Machine-learning estimates for materials that may not exist (not simulated directly):

AlN/Ga0.875In0.125N heterostructure, coherently strained to (10−10)-oriented AlN | ML-HSE06 + SOC (remark: this method failed a lab check) | electron barrier from the first layer into the second: -1.6 eV